Estimated by a model fitted to DFT

[ML-r2SCAN+rVV10] Nb2C (100) on a Pt2Si (100) substrate: W_sep = 3.36 J m⁻²
[ML-r2SCAN+rVV10] I41/amd Mo2N(100) on I4/mmm HfH2(101): W_sep = 3.23 J m⁻²
[ML-r2SCAN+rVV10] β-MoTe2 (001) on a PdCoO2 (01-15) substrate: W_sep = 1.25 J m⁻²
[ML-r2SCAN+rVV10] Ta2C (0001) on a Ni3N (0001) substrate: W_sep = 5.64 J m⁻²